tetragonal Ca3Al2O6 [I4/mmm] by ML-r2SCANh => static k value 15.3
Ag2In2TeS3 [C2] by ML-r2SCAN and r2SCAN+rVV10 => static k value 10.5
tetragonal GaF3 [P4/nmm] by ML-r2SCAN => static k value 6.08
monoclinic TaVO5 [P2_1/c] by ML-r2SCAN+U+rVV10 => static k value 33.4